Properties predicted by machine learning for real and hypothetical materials (not simulated directly)

compound & space group & functional & predicted E_g^SOC [eV] \\
\hline
C7H7As3O2 & P-1 & ML-DFT-HSE06 & 3.78 \\